Surrogate-model predictions

1. ZnP2(001) [P43212]/Bi2Te2Se(0001) [R-3m] interface: ML-r2SCAN+rVV10 work per unit area to separate the interface into two free surfaces 0.33 J/m^2
2. Fm-3m Al(100) on P-3m1 Co2AlSi2(01-11): ML-r2SCAN+rVV10 work per unit area to separate the interface into two free surfaces 2.88 J/m^2